Machine-learning estimates, not calculations

According to ML-r²SCAN+rVV10, Hf5Ge3(10-11) deposited on K2Te(110) (remark: this method failed a lab check: work of separation) has a W_sep of 0.91 J m-2.

According to ML-r²SCAN+rVV10, TiSi(110) deposited on Nb3Sn(100) has a W_sep of 3.53 J m-2.

According to ML-r²SCAN+rVV10, SrGa4(112) deposited on PtAs2(100) (remark: this method failed a lab check: work of separation) has a W_sep of 1.72 J m-2.

According to ML-r²SCAN+rVV10, Fe3Al(100) deposited on TlSbTe2(10-14) (remark: this method failed a lab check: work of separation) has a W_sep of 2.39 J m-2.

At the ML-r²SCAN+rVV10 level, Fm-3m NdS(100) on C2/m BiSe2(100) (remark: this method failed a lab check: work of separation) shows a W_sep of 1.23 J m-2.

At the ML-r²SCAN+rVV10 level, Ta2Si(211) deposited on Ag(100) shows a W_sep of 2.7 J m-2.

At the ML-r²SCAN+rVV10 level, CoSi(110) deposited on Ba3SnO(110) shows a W_sep of 1.41 J m-2.

At the ML-r²SCAN+rVV10 level, DyH2(111) deposited on ThGe(100) shows a W_sep of 1.59 J m-2.

At the ML-r²SCAN+rVV10 level, the Au(111)/Al-terminated 211 MAX-structured Ta2AlC(0001) interface (remark: this method has passed no lab check, and failed one on pairs that react) shows a W_sep of 3.28 J m-2.

According to ML-r²SCAN+rVV10, Nb3S4(10-10) deposited on NbRh3(100) has a W_sep of 2.25 J m-2.

According to ML-r²SCAN+rVV10, BaMoO3(100) deposited on As2Te3(100) (remark: this method failed a lab check: work of separation) has a W_sep of 0.68 J m-2.

According to ML-r²SCAN+rVV10, Fe(110) deposited on Ir3Ge7(110) has a W_sep of 3.58 J m-2.